Calculated results with some random noise added

- GaP, H-vacancy pair (H_i–V_Ga): approximate DFT-HSE06 (-1/0) level relative to the valence band maximum 0.5 eV